Output of a DFT surrogate for materials that may not exist (not calculations)

orthorhombic Ba2YScO5 (barium yttrium scandium oxide) [Cmc21, #36], (023)-oriented surface by ML-r2SCAN meta-GGA => VBM depth below vacuum 4.09 eV
orthorhombic Y2S2(PtS3) [Aem2, #39], (010)-oriented surface by ML-r2SCAN+rVV10 => VBM depth below vacuum 6.01 eV
(110)-oriented orthorhombic Cd4AsPS4 surface [Pmn21, #31] by ML-r2SCAN meta-GGA => VBM depth below vacuum 5.62 eV
tetragonal CaHo2ZrN4 (calcium holmium zirconium nitride) [I-4m2, #119], (001)-oriented surface by ML-r2SCAN meta-GGA (remark: 4f levels left out) => VBM depth below vacuum 3.32 eV
Sr4Ti3SnO12 [R-3c], (10-14) surface by ML-r2SCAN meta-GGA => VBM depth below vacuum 5.63 eV
(102)-oriented monoclinic MoSO6 surface [P21, #4] by ML-r2SCAN+U => VBM depth below vacuum 9.02 eV
KBaBiO4 [P4/nmm], (101) surface by ML-r2SCAN+rVV10 => VBM depth below vacuum 4.56 eV
hexagonal BiScIrO6 (bismuth scandium iridium oxide) [P-6c2, #188], (0001)-oriented surface by ML-r2SCAN meta-GGA => VBM depth below vacuum 5.01 eV
(010)-oriented orthorhombic calcium pentafluoroaluminate surface [P212121, #19] by ML-r2SCAN meta-GGA => VBM depth below vacuum 9.22 eV
tetragonal SrMn2As2 (strontium manganese arsenide) [I4/mmm, #139], (103)-oriented surface by ML-r2SCAN+rVV10 => VBM depth below vacuum 3.78 eV
(001)-oriented monoclinic PbSn6GeS8 surface [Pm, #6] by ML-r2SCAN+rVV10 => VBM depth below vacuum 4.80 eV
BaSe3 [P-421m], (100) surface by ML-r2SCAN meta-GGA => VBM depth below vacuum 5.42 eV
(01-1)-oriented triclinic Li4BiSbAu2Se8 surface [P-1, #2] by ML-r2SCAN meta-GGA => VBM depth below vacuum 5.43 eV
trigonal Sn2TaO6 (tin tantalum oxide) [P-3, #147], (10-10)-oriented surface by ML-r2SCAN+rVV10 => VBM depth below vacuum 6.04 eV
(0001)-oriented rhombohedral PbGa2Te2Se2 surface [R-3m, #166] by ML-r2SCAN+rVV10 => VBM depth below vacuum 5.34 eV
Ga9Te9As2P [Cc], (010) surface by ML-r2SCAN meta-GGA => VBM depth below vacuum 5.16 eV
(110)-oriented monoclinic STiO4 surface [C2/m, #12] by ML-r2SCAN+U => VBM depth below vacuum 7.17 eV
(001)-oriented monoclinic silver carbonate surface [P21/c, #14] by ML-r2SCAN+rVV10 => VBM depth below vacuum 5.46 eV
(210)-oriented cubic K6O(PO4)Cl surface [F-43m, #216] by ML-r2SCAN+rVV10 => VBM depth below vacuum 2.50 eV
(010)-oriented orthorhombic SrSbO2I surface [Cmcm, #63] by ML-r2SCAN meta-GGA => VBM depth below vacuum 6.20 eV
(111)-oriented cubic Cr4SiSe8 surface [F-43m, #216] by ML-r2SCAN meta-GGA => VBM depth below vacuum 5.04 eV
rhombohedral CdLa2SnO6 (cadmium lanthanum tin oxide) [R-3, #148], (11-20)-oriented surface by ML-r2SCAN meta-GGA => VBM depth below vacuum 6.01 eV
(001)-oriented tetragonal lead tungstate surface [I41/a, #88] by ML-r2SCAN meta-GGA => VBM depth below vacuum 7.30 eV
ScFeO3 [Pnma], (001) surface by ML-r2SCAN meta-GGA => VBM depth below vacuum 5.75 eV